Surrogate-model predictions

With estimated r2SCAN+rVV10, we obtain for orthorhombic TiSi (210)/B2 HoRh (110) a work of separation (WoS) of 2.77 J/m^2.

With estimated r2SCAN+rVV10, we obtain for TiSi₂ (111) [Fddd]/rock-salt InTe (110) a work of separation (WoS) of 0.92 J/m^2.

Calculations on CdSb-type ZnAs (100)/tetragonal Cu₂ZnGeS₄ (001) with estimated r2SCAN+rVV10 yield a work of separation (WoS) of 0.65 J/m^2.

With estimated r2SCAN+rVV10, we obtain for rock-salt LaBi (100)/trigonal BeF₂ (011̄1) (remark: this method failed a lab check: work of separation) a work of separation (WoS) of 0.72 J/m^2.

With estimated r2SCAN+rVV10, we obtain for cubic YPd₃ (100)/tetragonal Hf₂Ge (211) a work of separation (WoS) of 3.95 J/m^2.

Calculations on the interface between Ir (001) and Ti-terminated Ti₂AlN (0001) with estimated r2SCAN+rVV10 (remark: this method has passed no lab check, and failed one on pairs that react) yield an interfacial cleavage energy of 7.34 J/m^2.

Calculations on hexagonal Ru (0001)/β-KBiS₂ (112̄0) with estimated r2SCAN+rVV10 (remark: this method failed a lab check: work of separation) yield a work of separation (WoS) of 1.91 J/m^2.

Calculations on the interface between Ir (111) and Si-terminated CoSi (111) with estimated r2SCAN+rVV10 (remark: this method has passed no lab check, and failed one on pairs that react) yield an interfacial cleavage energy of 4.1 J/m^2.